Formula & Space group & Theory & Poisson's coefficient ν \\
\hline
Hf2Cr & Im-3m, cubic & ML-DFT-r2SCAN & 0.279 \\
ordered HgSe0.75S0.25 & P-43m, cubic & ML-DFT-r2SCAN & 0.394 \\
Ti6AlIn2Ni2 & P4/nmm, tetragonal & ML-DFT-r2SCAN & 0.287 \\
La4ErCu5 & P4/mmm, tetragonal & ML-DFT-r2SCAN & 0.329 \\
AcLaSeS2 & Cmc2_1, orthorhombic & ML-DFT-r2SCAN & 0.321 \\
Ba4CaAg & P4/mmm, tetragonal & ML-DFT-r2SCAN & 0.261 \\
Sr2Rb(PO4)2 & C2/m, monoclinic & ML-DFT-r2SCAN & 0.319 \\
ScBeF5 & Immm, orthorhombic & ML-DFT-r2SCAN & 0.306 \\
Fe2Te3 & Cc, monoclinic & ML-r²SCAN+rVV10 & 0.264 \\
AgNi4Zn3 & P4/mmm, tetragonal & ML-DFT-r2SCAN & 0.344 \\
VOsP2 & Pmc2_1, orthorhombic & ML-DFT-r2SCAN & 0.234 \\
HfPu5 & Cmmm, orthorhombic & ML-DFT-r2SCAN & 0.218 \\